Surrogate-model predictions

Formula; Space group; Case; Theory; Result
polar orthorhombic HfO2; Pca21; Y_Hf-V_Hf complex; ML-predicted HSE06; binding energy (positive if they attract) (Y_Hf(-1) + v_Hf(0) → Y_Hf–v_Hf(-1)) 0.37 eV
α-Al2O3; R-3c; V_Al-C_i pair; ML-HSE06; binding energy (positive if they attract) (v_Al(-3) + C_i(+2) → v_Al–C_i(-1)) 5.03 eV
silicon; -; Cl interstitial and the C_i defect on neighbouring sites; estimated HSE06; equilibrium binding energy at the conduction band's bottom 2.23 eV
monoclinic ZrO2; -; nearest-neighbour configuration of the Cu_i defect and Sr on the Zr sublattice; estimated HSE06; binding energy (positive if they attract) (between neutral defects) 5.59 eV
wurtzite GaN; -; Ba_Ga substitutional defect paired with the V_N defect at nearest-neighbour distance; ML-estimated HSE06; binding energy of the pair in charge state 0 2.11 eV
4H-CSi; P6_3mc; vanadium interstitial paired with a selenium-for-silicon substitution; ML-predicted HSE06; pair binding energy for Se_Si^× + vanadium_i′ -> (Se_Si-vanadium_i)′ (energy released on pairing) 1.4 eV
cubic GaAs; -; single N atom replacing As paired with the Al-on-Ga substitution at nearest-neighbour distance; surrogate HSE06; binding energy of the complex formed via Al_Ga(0) + N_As(0) → Al_Ga–N_As(0) 0.27 eV
α-quartz SiO2; -; nearest-neighbor pair of a Sr atom occupying a Si site and a S atom occupying an O site; ML-predicted HSE06; E_B (neutral) 3.63 eV